Surrogate-model predictions

The Ag_Hf-Ba_Hf complex in monoclinic HfO2 was studied in estimated HSE06 (remark: shallow levels aren't counted), where its depth of the 0/-1 level below the CBM equals 4.84 eV. Si at a site normally held by N and the Ca-on-Ga substitution on neighbouring sites in wurtzite GaN was studied in estimated HSE06 (remark: shallow levels aren't counted), where its CBM-referenced depth of ε(0/-1) equals 1.56 eV. Within ML-estimated HSE06, Al substituting for C directly beside Mn occupying one C site in diamond (C) (remark: shallow levels aren't counted) is found to have a depth of the 0/-1 level below the CBM of 1.09 eV. Within surrogate HSE06, an O atom at an interstitial site beside Mg substituting for Zn in InGaZnO4 (P2/m) (an ordered alloy) (remark: shallow levels aren't counted) is found to have a CBM-referenced depth of ε(+1/0) of 2.3 eV. Be on the Al site next to Ti substituting for Al in corundum (Al2O3) was studied in estimated HSE06 (remark: shallow levels aren't counted), where its distance of the +1/0 level below the conduction band equals 7.42 eV. The 1NN complex of Cl on the O sublattice with a single Sn vacancy in rutile SnO2 was studied in surrogate HSE06 (remark: shallow levels aren't counted), where its E_C − ε(-1/-2) equals 0.64 eV. Within ML-estimated HSE06, interstitial Fe next to interstitial H in 4H-SiC (remark: shallow levels aren't counted) is found to have a transition level below conduction band (0/-1) of 0.17 eV. The Na_Si-Ti_Zr complex in ZrSiO4 (I41/amd) was studied in estimated HSE06 (remark: shallow levels aren't counted), where its +1/0 transition level relative to the CBM (downward) equals 5.37 eV. The O_i defect next to the C-on-Sc substitution in cubic Sc2O3 was studied in ML-HSE06 (remark: shallow levels aren't counted), where its transition level below conduction band (+1/-1) equals 3.85 eV. Within ML-predicted HSE06, C on O's site next to interstitial H in HfSiO4 (I41/amd) (remark: shallow levels aren't counted) is found to have a charge transition level (+3/+1) below the conduction band minimum of 4.9 eV. Within surrogate HSE06, the nearest-neighbour configuration of Y on the Zn sublattice and Ta occupying one Zn site in zinc-blende ZnSe (F-43m) (remark: shallow levels aren't counted) is found to have a CBM-referenced depth of ε(+2/+1) of 0.55 eV. A complex of the silicon self-interstitial and an interstitial vanadium atom in diamond cubic Si (Fd-3m, no. 227) was studied in ML-HSE06 (remark: shallow levels aren't counted), where its (0/+1) defect level below the bottom of the conduction band equals 0.36 eV.